# Approximate values from a learned model for known or invented materials (not simulated directly)

## ZrTiNi4O8 [P4322]
ML-r2SCAN results
widest phonon gap: 17 cm-1

## CuNb2Se4 [P3m1]
ML-r²SCAN+rVV10 results
widest phonon gap: 11 cm-1

## LiNbO3-type LiUO3
ML-r2SCAN results
widest phonon gap: 120 cm-1

## BaCo3O6 [C2/m]
ML-r²SCAN+U results
widest phonon gap: 7 cm-1

## Rb2NaSc4In2Sb7 [R3m]
ML-r²SCAN+rVV10 results
widest phonon gap: 10 cm-1

## MgCaTeS [Cc]
ML-r²SCAN+rVV10 results
widest phonon gap: 17 cm-1

## CsCl [Fm-3m]
ML-r²SCAN+rVV10 results
widest phonon gap: 21 cm-1

## TiCo2 [Fd-3m]
ML-r2SCAN results
widest phonon gap: 5 cm-1

## Na3Sc(CO3)3 [Ama2]
ML-r2SCAN results
widest phonon gap: 294 cm-1

## Hf3SnO8 [P2]
ML-r2SCAN results
widest phonon gap: 15 cm-1

## Pr2Ir2O7 [Fd-3m]
ML-r2SCAN results
widest phonon gap: 35 cm-1

## CaScVO5 [P-1]
ML-r2SCAN results
widest phonon gap: 103 cm-1

## Cs2NaVF6 [R-3m]
ML-r²SCAN+U results
widest phonon gap: 55 cm-1

## K2Cu2Si2O7 [P-31m]
ML-r2SCAN results
widest phonon gap: 165 cm-1

## NbIr7 [Fm-3m]
ML-r2SCAN results
widest phonon gap: 5 cm-1

## NaSnS2 [R-3m]
ML-r2SCAN results
widest phonon gap: 6 cm-1

## Sr8NiSi2O14 [C2]
ML-r2SCAN results
widest phonon gap: 169 cm-1

## TbInGa2 [Cmcm]
ML-r2SCAN results
widest phonon gap: 1 cm-1

## Cu2CdSiTe2Se2 [P-1]
ML-r2SCAN results
widest phonon gap: 123 cm-1

## Cs5S2F [C2/c]
ML-r²SCAN+rVV10 results
widest phonon gap: 19 cm-1

## Ba3Ca2La3Al3CuO15 [I4_1/a]
ML-r2SCAN results
widest phonon gap: 83 cm-1

## C8H7BrO2 [P21]
ML-r2SCAN results
widest phonon gap: 1377 cm-1

## NiNO3 [R-3c]
ML-r2SCAN results
widest phonon gap: 347 cm-1

## MnGa2TeS3 [P1]
ML-r2SCAN results
widest phonon gap: 28 cm-1